Estimates for ideal, clean interfaces

* Fm-3m NdSe(100) on Pm-3m BaSnO3(110): ML-estimated r²SCAN+rVV10 (remark: this method failed a lab check: work of separation) work of separation 2.24 J/m²
* Rh(111)/Pt2Si(112) interface: ML-estimated r²SCAN+rVV10 work of separation 3.78 J/m²
* Mo(110) on ZrC(001) (rock salt structure): ML-estimated r²SCAN+rVV10 (remark: this method has passed no lab check, and failed one on pairs that react) work of separation 3.53 J/m²
* GeS(100)/CaTiSiO5(100) interface: ML-estimated r²SCAN+rVV10 work of separation 0.47 J/m²
* P212121 GeF2(011) on R-3m RbNdS2(10-14): ML-estimated r²SCAN+rVV10 work of separation 0.86 J/m²
* orthorhombic BaTiO3(010)/Bi2MgO6(100) interface: ML-estimated r²SCAN+rVV10 work of separation 1.58 J/m²
* CoGe(100)/PdCoO2(0001) interface: ML-estimated r²SCAN+rVV10 work of separation 4.3 J/m²
* Mo3Ge(111)/MgBr2(0001) interface: ML-estimated r²SCAN+rVV10 (remark: this method failed a lab check: work of separation) work of separation 0.55 J/m²